Machine-learning estimates, not calculations

At the ML-HSE06 level, Cu in place of one Hf atom paired with interstitial H in monoclinic HfO2 shows a binding energy (positive if they attract) (between neutral defects) of 5.52 eV.